Values estimated by a neural network for possibly hypothetical materials (not simulated directly):

- a-S-Ge-As-Se (18 at.% Ge, 13 at.% As and 11 at.% Se, balance S): ML-hybrid DFT (HSE06) (remark: a learned potential made the glass) predicted bandgap without tail states 2.92 eV
- amorphous Si57O43 oxynitride with 28% N: ML-hybrid DFT (HSE06) (remark: a learned potential made the glass) predicted band gap including tail states 4.68 eV
- a-SiTaYON (14.9 at.% Si, 13.5 at.% Ta, 6.2 at.% Y, 50.3 at.% O and 15 at.% N): ML-hybrid DFT (HSE06) (remark: a learned potential made the glass) predicted band gap including tail states 3.81 eV
- a-As-Se-Si (32 at.% Se and 28 at.% Si, balance As): ML-hybrid DFT (HSE06) (remark: a learned potential made the glass) predicted bandgap without tail states 2.17 eV
- a-SiLaTaON (18 at.% Si, 8.6 at.% La, 7.9 at.% Ta, 58.9 at.% O and 6.5 at.% N): ML-hybrid DFT (HSE06) (remark: a learned potential made the glass) predicted band gap including tail states 4.54 eV
- a-S-Se-Ge (27 at.% Se and 10 at.% Ge, balance S): ML-hybrid DFT (HSE06) (remark: a learned potential made the glass) predicted bandgap without tail states 2.87 eV
- amorphous silicon tantalum titanium oxide (Ta/(Si+Ta+Ti) = 0.33, Ti/(Si+Ta+Ti) = 0.06): ML-DFT (r2SCAN) (remark: a learned potential made the glass) predicted band gap including tail states 3.86 eV
- amorphous Sb37Ge15As9Te39: ML-hybrid DFT (HSE06) (remark: a learned potential made the glass) predicted bandgap without tail states 1.19 eV
- a-TaSiYON (16.57 at.% Ta, 14.34 at.% Si, 0.96 at.% Y, 61.32 at.% O and 6.81 at.% N): ML-hybrid DFT (HSE06) (remark: a learned potential made the glass) predicted band gap including tail states 4.06 eV
- amorphous Ge35Te53Se12: ML-hybrid DFT (HSE06) (remark: a learned potential made the glass) predicted bandgap without tail states 1.32 eV
- amorphous Sr72Si18Al10 oxide: ML-hybrid DFT (HSE06) (remark: a learned potential made the glass) predicted band gap including tail states 4.44 eV
- a-S-Si-Sb (9 at.% Si and 7 at.% Sb, balance S): ML-hybrid DFT (HSE06) (remark: a learned potential made the glass) predicted bandgap without tail states 2.84 eV
- amorphous Si84Al16 oxide: ML-hybrid DFT (HSE06) (remark: a learned potential made the glass) predicted band gap including tail states 6.16 eV
- a-Se-As-Te-Ge (16 at.% As, 12 at.% Te and 5 at.% Ge, balance Se): ML-r²SCAN+D3 (remark: a learned potential made the glass) predicted bandgap without tail states 1.47 eV
- amorphous Sc67Al27Ti6 oxynitride with 40% N: ML-DFT (r2SCAN) (remark: a learned potential made the glass) predicted band gap including tail states 2.65 eV
- a-GaMgSrON (22.9 at.% Ga, 21.5 at.% Mg, 4.4 at.% Sr, 33.3 at.% O and 17.9 at.% N): ML-hybrid DFT (HSE06) (remark: a learned potential made the glass) predicted band gap including tail states 3.12 eV